# Surrogate-model predictions for materials that may not exist (not simulated directly)

Mo2Ni3O11S (001) (space group P-1, No. 2) (from the bulk band edges) was studied in ML-HSE06, where its valence band maximum below the vacuum level equals 7.96 eV. Within ML-r2SCAN and HSE06, CuGe2O6Sr (space group C2/c, No. 15) is found to have a high-frequency relative permittivity of 3.33. LaRh2Sn intermetallic (space group P63/mmc, No. 194) was studied in ML-r2SCAN, where its plasma frequency ω_p equals 3.87 eV. Within ML-r2SCAN+rVV10, a (11-2) slab of Ta5Mo intermetallic (space group C2/m, No. 12) is found to have a surface energy γ of 2.98 J/m2. Within ML-r2SCAN+rVV10 with HSE06 band edges, Zn on the Mg site (Zn_Mg) in Mg2ZnTe3 (magnesium zinc telluride) (space group Cc, No. 9) (defect formation energy minimized over growth conditions) (remark: further charges may be stable) is found to have a formation energy ΔE_f with the Fermi level at the center of the bandgap of 0.02 eV. A (111) slab of Sm2Au2Cd intermetallic (space group P4/mbm, No. 127) was studied in ML-r2SCAN, where its WF equals 3.34 eV. In0.1875Al0.8125As/AlAs0.0625P0.9375 on AlAs0.875Sb0.125(001) was studied in ML-HSE06 + spin-orbit coupling (remark: this method failed a lab check), where its VBO (In0.1875Al0.8125As relative to AlAs0.0625P0.9375) equals 0.33 eV. Ta2S3 (tantalum sulfide) (space group P6322, No. 182) was studied in ML-GW (G0W0@r2SCAN), where its predicted energy band gap equals 0.42 eV.